Surrogate-model predictions

## fcc Cu(110)/monoclinic ZrTe$_{3}$(001)
estimated r2SCAN+rVV10 results
work of separation W$_{sep}$: 1.32 J/m^2

## orthorhombic InGaN$_{2}$(100) [wurtzite (11-20)]/cubic NaCl(110)
estimated r2SCAN+rVV10 results
work of separation W$_{sep}$: 0.7 J/m^2

## hexagonal MnSb(10$\bar{1}$0)/tetragonal CuMnAs(001)
estimated r2SCAN+rVV10 results
work of separation W$_{sep}$: 2.11 J/m^2

## cubic CoGa(110)/rutile IrO$_{2}$(100)
estimated r2SCAN+rVV10 results
work of separation W$_{sep}$: 2.49 J/m^2

## P63/mmc Be(0001) on P63/mcm Hf5Si3(0001)
estimated r2SCAN+rVV10 results
work of separation W$_{sep}$: 3.14 J/m^2

## P6/mmm CoSn(10-10) on Fm-3m HoTe(100)
estimated r2SCAN+rVV10 results
work of separation W$_{sep}$: 1.81 J/m^2

## Ti-terminated Ti$_{3}$AlC$_{2}$(0001) covered by Fe(110)
estimated r2SCAN+rVV10 results
remark: this method has passed no lab check, and failed one on pairs that react
work of separation W$_{sep}$: 4.66 J/m^2

## cubic SrTl(110)/TiSi$_{2}$(021) [Cmcm]
estimated r2SCAN+rVV10 results
work of separation W$_{sep}$: 1.67 J/m^2

## CrB-type NiB(110)/orthorhombic LaRh(001)
estimated r2SCAN+rVV10 results
work of separation W$_{sep}$: 3.19 J/m^2

## rhombohedral InSe(0001)/rhombohedral La$_{2}$GeI$_{2}$(0001)
estimated r2SCAN+rVV10 results
work of separation W$_{sep}$: 0.17 J/m^2

## cubic TiIr$_{3}$(111)/tetragonal CdAs$_{2}$(100)
estimated r2SCAN+rVV10 results
remark: this method failed a lab check: work of separation
work of separation W$_{sep}$: 2.25 J/m^2

## cubic Pd$_{3}$Sn(100)/cubic LaPd$_{3}$(110)
estimated r2SCAN+rVV10 results
work of separation W$_{sep}$: 3.14 J/m^2